To the reader: each result here is what a machine-learned model estimates the named functional would give, not a calculation or measurement. Some random noise has been added.

Evaluating the binding energy (positive if they attract) (between neutral defects) for Al at the Sc position next to C at the O position in cubic Sc2O3 (Ia-3) with estimated DFT-HSE06 gives about -0.1 eV.
The estimated DFT-HSE06 result for the E_b for neutral pair from neutral constituents (positive = bound) of a defect pair of substitutional P on the O site and an interstitial C atom in beta-Ga2O3 (C2/m) is 0.7 eV.
The estimated DFT-HSE06 result for the binding energy (positive if they attract) (between neutral defects) of the complex formed by Si at the O position and vanadium in an interstitial position in monoclinic hafnium dioxide (P2_1/c, no. 14) is 2.9 eV.
We consider a nitrogen–hydrogen defect pair ($\mathrm{N_{i}}$–$\mathrm{H_{i}}$) in anatase TiO$_2$, for which the estimated DFT-HSE06 binding energy of the complex for neutral defects (positive = bound) is about 3.5 eV.
This section concerns Naᵢ-Fᵢ in 3C-SiC (F-43m, cubic), whose binding energy (positive if they attract) (between neutral defects) in estimated DFT-HSE06 is 2.6 eV.
The estimated DFT-HSE06 pairing energy (neutral defects, isolated defects minus complex) for Zn on Ga's site next to interstitial Co in wurtzite GaN (P63mc) is 3.73 eV.
Evaluating the association energy (energy cost of separating the pair) for neutral pair from neutral constituents for Te on C's site next to interstitial Al in 3C-SiC (F-43m) with estimated DFT-HSE06 gives -0.3 eV.
Estimated DFT-HSE06 predicts the complex binding energy (neutral pair from neutral constituents, energy cost of separating the pair) for Pt on the Zn site next to Te on the S site (Pt_Zn–Te_S) in cubic ZnS to be 0.7 eV.
Estimated DFT-HSE06 puts the binding energy for neutral defects (isolated defects minus complex) for a substitutional oxygen impurity at the selenium site neighboring a chlorine interstitial defect in ZnSe at 2.3 eV.
Going by estimated DFT-HSE06, the binding energy (positive if they attract) (between neutral defects) for interstitial H next to interstitial Pd in zinc-blende InP (F-43m) should be 1.22 eV.
Estimated DFT-HSE06 binding energy (positive if they attract) (between neutral defects) for a nearest-neighbor Nb_i–Ga_C pair in cubic diamond (carbon): 4.94 eV.
When the Ti_Si-Mn_Si associate in β-N4Si3 (P6_3/m, #176) is treated with estimated DFT-HSE06, the binding energy (isolated defects minus complex) for neutral pair from neutral constituents is 0.85 eV.
The entry for the Hf_{Ga}-Mnᵢ complex in GaP records the estimated DFT-HSE06 E_b (energy released on pairing) for neutral defects as 1.2 eV.
For the Co_Si-Zn_Zr complex in tetragonal zirconium(IV) silicate (ZrSiO4) (No. 141), estimated DFT-HSE06 gives the binding energy (positive if they attract) (between neutral defects) as about 1.6 eV.
